ML-DFT (r2SCAN) gives TaB2 on CdSe(0001) an interface energy per unit area of 0.78 J/m².
ML-r²SCAN+rVV10 with HSE06 band edges predicts that rhombohedral BaTiO3(11-20)/monoclinic TiS3(10-1) has a hole barrier from BaTiO3 into TiS3 of -2.07 eV.
an ML model of the study of adsorption in HSE06 (starting from r²SCAN's structures) predicts that a TaIr2(010) slab (space group Cmmm) has a HSE06-calculated oxygen adsorption energy ΔE_O of -0.75 eV.
ML-r²SCAN+rVV10 predicts that the TiS2/single-layer BiOBr contact has a work of separation without relaxation of 0.23 J/m².
ML-r²SCAN with HSE06's shift gives a-Se54Sn17Te29 (remark: a learned potential made the glass; this method failed a lab check) an estimated Tauc gap of 0.91 eV.
ML-DFT (r2SCAN) gives Ta2NiPd5 (space group Pbam) a room-temperature resistivity of 37.6 micro-ohm cm.
ML-r²SCAN+rVV10 with HSE06 band edges gives the Ru(10-11)/single-layer ZrS3 contact (remark: this method failed a lab check) an n-type Schottky barrier height of 0.12 eV.
ML-r²SCAN+rVV10 with HSE06 band edges predicts that I4/mmm WSi2(110) on P-31m CaSb2O6(10-12) (remark: this method failed a lab check) has an n-type Schottky barrier height of 0.64 eV.
ML-r²SCAN on a learned potential's paths gives migration of the O vacancy in barium monoxide (space group Fm-3m) (ion charge: -2, path: the easiest) an activation energy for migration of 0.83 eV.
ML-r²SCAN+rVV10 gives hexagonal BaTiSi3O9(0001)/TiSi2(001) [Fddd] (remark: this method failed a lab check) a separation work of 2.07 J/m².
ML-DFT (r2SCAN) predicts that Sc2ZnPt3 (space group R-3m) has a bulk modulus of 168 GPa.
ML-DFT (r2SCAN) predicts that strontium oxyorthosilicate (space group Cmc2_1) has a static dielectric constant κ of 12.8.
ML-DFT (r2SCAN) gives ReB2/GaP(001) an interface energy per unit area of 2.58 J/m².
ML-r²SCAN+rVV10 predicts that the TiS2/single-layer PdS2 contact has a work of separation without relaxation of 0.27 J/m².
ML-r²SCAN+D3 gives amorphous Ge53Si9Se22Te16 (remark: a learned potential made the glass) an estimated gap without tail states of 1.20 eV.
ML-DFT (r2SCAN) predicts that the a-HfO2–CoRe interface (remark: a learned potential made the glass; this method failed a lab check) has an effective work function (EWF) of 4.28 eV.